Estimates, from a fitted model

Columns: ML-estimated lattice thermal conductivity [W/(m K)]; ML-estimated thermal conductivity [W/m·K]
Ba3CuRhO6 | 1.89 1.5
Cd2AlS5Sb | 1.29 0.80
As2SnBe | 17.1 11
Ta0.92As0.99P0.01 | 19.9 9
sodium orthotitanate (Na4TiO4) | 2.34 2.4
Sc6In3Fe3Ru2C11 | 7.6 5.5
NiZr6Te2 | 6.6 11
GdTlO4 (P4/nbm) | 3.00 2.2
rhombohedral Sn2OS (#160) | 2.12 1.9
CdGeBi3AsSe8 | 0.51 0.51
SnCdSb2 | 2.74 3.4
Nb0.8Co0.92Pt0.08Sb | 3.13 4.4
cubic La0.89Fe4Sb11.419Ge0.601 (#204) | 1.39 1.7
Sr5In2S6 | 1.72 1.3
dipotassium diselenide (KSe) | 0.75 1.1
EuSb2H | 1.44 1.9